Surrogate-model predictions

ML-r2SCAN+rVV10 run on Pb(111) on ReO3(110) (rhenium trioxide structure) (remark: this method has passed no lab check, and failed one on pairs that react) finished: reversible work per unit area to separate the interface into two free surfaces = 0.52 J/m^2
ML-r2SCAN+rVV10 run on hexagonal MgB2(10-11)/MAX-phase Ti2GaN(10-11) finished: work per unit area to separate the interface into two free surfaces = 2.91 J/m^2
ML-r2SCAN+rVV10 run on interface between Pt(001) and NaF(001) (rock salt structure) (remark: this method failed a lab check: a work of adhesion's change between two substrates) finished: reversible work per unit area to separate the interface into two free surfaces = 0.45 J/m^2
ML-r2SCAN+rVV10 run on tetragonal TiAlN2(001) [rock salt (100)]/wurtzite-kesterite Ag2ZnSiS4(010) (remark: this method failed a lab check: work of separation) finished: work per unit area to separate the interface into two free surfaces = 1.12 J/m^2
ML-r2SCAN+rVV10 run on cubic NaF(100)/cubic LaP(100) finished: work per unit area to separate the interface into two free surfaces = 0.38 J/m^2
ML-r2SCAN+rVV10 run on TiAl3-type NbGa3(101)/tetragonal TiAl3(001) finished: work per unit area to separate the interface into two free surfaces = 3.14 J/m^2
ML-r2SCAN+rVV10 run on NaCl-type PaAs(100)/cubic SrTiO3(100) (remark: this method failed a lab check: work of separation) finished: work per unit area to separate the interface into two free surfaces = 2.36 J/m^2
ML-r2SCAN+rVV10 run on C2/m TaTe2(20-1) on Pnma Pd3B(010) finished: work per unit area to separate the interface into two free surfaces = 1.41 J/m^2
ML-r2SCAN+rVV10 run on tetragonal Mn2Au(001)/CsCl-type YbPd(111) finished: work per unit area to separate the interface into two free surfaces = 2.7 J/m^2
ML-r2SCAN+rVV10 run on cuprite Cu2O(110)/tetragonal GeO2(100) finished: work per unit area to separate the interface into two free surfaces = 0.96 J/m^2
ML-r2SCAN+rVV10 run on cubic RuAl(110)/hexagonal Ru2B3(10-10) finished: work per unit area to separate the interface into two free surfaces = 5.03 J/m^2
ML-r2SCAN+rVV10 run on α-Tl(0001)/orthorhombic TcP3(100) (remark: this method failed a lab check: work of separation) finished: work per unit area to separate the interface into two free surfaces = 1.17 J/m^2
ML-r2SCAN+rVV10 run on Pb(001) on KBr(110) (rock salt structure) (remark: this method failed a lab check: a work of adhesion's change between two substrates) finished: reversible work per unit area to separate the interface into two free surfaces = 0.29 J/m^2
ML-r2SCAN+rVV10 run on 3C-Ag(110)/hexagonal MgB2(10-11) finished: work per unit area to separate the interface into two free surfaces = 1.85 J/m^2
ML-r2SCAN+rVV10 run on Fm-3m Pd(110) on Cmce Ga(001) finished: work per unit area to separate the interface into two free surfaces = 4.06 J/m^2
ML-r2SCAN+rVV10 run on body-centered cubic Mo(111)/hexagonal ZnS(0001)B (remark: this method failed a lab check: work of separation) finished: work per unit area to separate the interface into two free surfaces = 2.34 J/m^2
ML-r2SCAN+rVV10 run on cubic SrF2(110)/orthorhombic CaSnO3(100) finished: work per unit area to separate the interface into two free surfaces = 1.03 J/m^2
ML-r2SCAN+rVV10 run on B2 HoHg(110)/cubic NaCl(100) (remark: this method failed a lab check: work of separation) finished: work per unit area to separate the interface into two free surfaces = 0.41 J/m^2
ML-r2SCAN+rVV10 run on Fd-3m TiW(111) [bcc (111)] on P63mc ZnO(11-20) (remark: this method failed a lab check: work of separation) finished: work per unit area to separate the interface into two free surfaces = 3.42 J/m^2
ML-r2SCAN+rVV10 run on F-43m AlSb(110) on P-62m NaO(10-10) finished: work per unit area to separate the interface into two free surfaces = 1.62 J/m^2
ML-r2SCAN+rVV10 run on Pm-3m KZnF3(110) on Fm-3m NiO(100) finished: work per unit area to separate the interface into two free surfaces = 0.86 J/m^2
ML-r2SCAN+rVV10 run on Fm-3m TaN(100) on R-3m NaRhO2(0001) (remark: this method failed a lab check: work of separation) finished: work per unit area to separate the interface into two free surfaces = 0.48 J/m^2
ML-r2SCAN+rVV10 run on orthorhombic NdBO3(101)/cubic Cs2PtCl6(100) finished: work per unit area to separate the interface into two free surfaces = 0.32 J/m^2
ML-r2SCAN+rVV10 run on hexagonal Cd(10-10)/delafossite PtCoO2(0001) finished: work per unit area to separate the interface into two free surfaces = 3.76 J/m^2